Estimates, from a fitted model

# ML-estimated band-gap energy [electron volts]
ZnMnSe2 is 2.88
InSb0.9P0.1 is 0.20
CrRb3BrO4 is 2.64
BiCoSCl2 is 1.39
Rb0.78Co0.81Cu0.19O2 is 1.24
Cs2GeI5.6Br0.4 is 1.27
DyYO3 is 5.65
Ga0.82Fe1.18O3 is 2.14
Lu7RbS11 (Cmce, orthorhombic) is 2.09
Mn2Na2Se3O12 is 3.04
Na2K7Cl9 is 8.20
TlAg0.85Rb0.15Se2 is 1.00
Ir3S4 (P42/mbc) is 1.12
Co3Cr(SO)3 is 0.79
Si0.99Ge0.01 is 1.11
RbCdAs0.15B2.85O6 is 4.01
Ca0.4Ba0.6F2 is 10.53
Ga2Na2GeSe6 is 2.57
BiCs is 0.21
NiC2N2O2 is 3.43
ZrBr2.914Cl0.186 is 0.95
Al3.89C2.9N0.1 (R-3m, rhombohedral) is 2.28
Cu0.98Tl0.02O is 1.37
Ba2CaInN3 is 1.32